Estimates, from a fitted model

# ML-estimated bulk modulus [GPa]
Eu1 S4 Tm2: 72
Hf1 Mo6 S8: 104
Cs11F8Mo: 18.3
Co2 P3 (P6$_{3}$/mmc): 167
KNa3In2O6: 78
Ta$_{0.48}$W$_{0.52}$B (Cmcm): 335
N8 Pb3 Sr11: 54
In7 W3: 105
Cs$_{0.5}$Rb$_{0.5}$ (I4$_{1}$/amd): 2.30
Al0.792Ga0.008Co6.32W0.88: 209
C1 Cl12 S2: 7.8
Fe$_{0.9}$Mg$_{1.1}$SiO$_{4}$: 142
Nd1 P2: 76
Na7 O4: 54
Eu$_{0.98}$Sr$_{0.02}$S: 60
As2 Ni1 Rb2: 23.3
Pr(NiP3)4: 136
As1 In6: 40.5
Se1 Sn4: 46.9
Ti$_{3}$Si$_{0.21}$Ge$_{0.79}$C$_{2}$: 182
Ta$_{0.9}$Zr$_{0.1}$N$_{0.927}$: 321
Ta$_{0.03}$V$_{0.97}$ClO: 35.0
Pd1 Sb6 V1: 77
YbLa5Pt: 33.3
As2 B1 Na3: 20.7
Bi$_{0.25}$Sb$_{1.75}$Te$_{3}$: 37.9
Cs3 F15 Fe2 W1: 24.4
Ti2AlC0.29N0.71: 166
P1 Pt3 (I-4): 228
Co1 Gd1 W1: 120
PtH (Fm-3m): 217